Surrogate-model predictions

[ML-HSE06] anatase TiO2 (space group I41/amd), N on O's site next to interstitial Cl: binding energy (positive if they attract) (N_O(+5) + Cl_i(+1) → N_O–Cl_i(+6)) = -0.03 eV
[estimated HSE06] wurtzite GaN (space group P63mc), K on Ga's site next to Mg on Ga's site: binding energy (positive if they attract) (K_Ga(-2) + Mg_Ga(-1) → K_Ga–Mg_Ga(-3)) = -0.84 eV
[estimated r2SCAN] 4H-carborundum (space group P6_3mc, hexagonal), scandium diffusing interstitially, triply positive: migration barrier = 2.29 eV
[ML-predicted HSE06] monoclinic hafnium zirconate (space group Pc, monoclinic), lanthanum–indium defect pair (La_Hf–In_Hf), atomically ordered alloy: binding energy (positive if they attract) (In_Hf(0) + La_Hf(+1) → In_Hf–La_Hf(+1)) = 0.91 eV
[ML-predicted HSE06] C (space group Fd-3m), As on C's site next to interstitial Be: binding energy (positive if they attract) (As_C(+1) + Be_i(+1) → As_C–Be_i(+2)) = -1.21 eV
[ML-r2SCAN] Sc2O3 (space group Ia-3), Zr migration by the interstitial mechanism, bixbyite, charge 0: migration barrier = 1.72 eV
[ML-HSE06] cubic boron monoarsenide (space group F-43m, cubic), copper–carbon defect pair (Cu_i–C_B): binding energy (positive if they attract) (C_B(0) + Cu_i(0) → C_B–Cu_i(0)) = 1.51 eV
[ML-HSE06] monoclinic indium gallium zinc oxide (space group P2/m, monoclinic), tin–niobium defect pair (Sn_Ga–Nb_Ga), atomically ordered alloy: binding energy (positive if they attract) (Fermi level at the conduction band's bottom) = -0.52 eV
[ML-HSE06] monoclinic hafnium dioxide, lithium–niobium defect pair (Li_i–Nb_Hf): binding energy (positive if they attract) (Nb_Hf(+1) + Li_i(+1) → Nb_Hf–Li_i(+2)) = -0.09 eV
[surrogate HSE06] cubic zinc monoselenide, silicon–lithium defect pair (Si_Se–Li_Zn): binding energy (positive if they attract) (between neutral defects) = 0.45 eV
[ML-estimated HSE06] wurtzite AlN (space group P63mc), Mg on Al's site next to Ni on Al's site (remark: shallow levels aren't counted): transition level above valence band (-2/-3) = 5.52 eV
[ML-HSE06] monoclinic zirconium oxide, cobalt–carbon defect pair (Co_i–C_O) (remark: shallow levels aren't counted): transition level above valence band (+7/+5) = 2.15 eV
[ML-HSE06] α-quartz germanium oxide (space group P3_121, trigonal), nitrogen–calcium defect pair (N_O–Ca_Ge) (remark: shallow levels aren't counted): transition level above valence band (+2/+1) = 1.71 eV
[estimated HSE06] zinc-blende gallium monoarsenide (space group F-43m, cubic), antimony–phosphorus defect pair (Sb_Ga–P_Ga): binding energy (positive if they attract) (P_Ga(0) + Sb_Ga(+2) + e⁻ → P_Ga–Sb_Ga(+1)) = 0.44 eV
[ML-predicted r2SCAN] rutile tin(IV) oxide (space group P4_2/mnm, tetragonal), zirconium diffusing interstitially, triply positive: migration barrier = 1.17 eV
[ML-predicted r2SCAN] zircon-type ZrSiO4 (space group I4_1/amd, tetragonal), vanadium diffusing interstitially, triply positive: migration barrier = 0.64 eV
[surrogate HSE06] bixbyite indium sesquioxide, phosphorus–lithium defect pair (P_O–Li_In): binding energy (positive if they attract) (Li_In(-1) + P_O(+5) → Li_In–P_O(+4)) = 5.13 eV
[ML-HSE06] hexagonal lanthanum(III) oxide, beryllium–boron defect pair (Be_i–B_La) (remark: shallow levels aren't counted): transition level above valence band (-2/-3) = 5.1 eV
[surrogate HSE06] monoclinic gallia, sodium–iron defect pair (Na_i–Fe_Ga): binding energy (positive if they attract) (between neutral defects) = 1.06 eV
[ML-HSE06] rhombohedral perovskite lanthanum aluminum oxide, lithium–hafnium defect pair (Li_Al–Hf_Al): binding energy (positive if they attract) (between neutral defects) = 4.83 eV
[ML-predicted HSE06] wurtzite zinc monoxide (space group P6_3mc, hexagonal), sodium–fluorine defect pair (Na_i–F_O): binding energy (positive if they attract) (between neutral defects) = -0.53 eV
[estimated HSE06] sinoite (disilicon dinitride oxide), fluorine–chlorine defect pair (F_i–Cl_O): binding energy (positive if they attract) (Cl_O(+1) + F_i(0) → Cl_O–F_i(+1)) = 0.82 eV
[surrogate r2SCAN] orthorhombic yttrium(III) fluoride (space group Pnma, orthorhombic), copper diffusing interstitially, net charge 0: migration barrier = 0.56 eV
[estimated HSE06] zinc-blende ZnS (space group F-43m, cubic), tin diffusing interstitially, net charge 0: migration barrier = 0.74 eV